Surrogate-model predictions

- monoclinic HfO2, Be_Hf-Si_Hf pair: ML-predicted HSE06 (remark: shallow levels aren't counted) +1/0 level relative to the VBM 0.76 eV